ML estimates for real and hypothetical materials (not simulated directly).

We ran ML-r2SCAN+rVV10 on TaSe2/ML PtTe2 and found that its unrelaxed work of separation is 0.3 J/m².
We ran ML-r2SCAN+rVV10 on Ti (0001)/ML PtS2 and found that its unrelaxed work of separation is 5.7 J/m².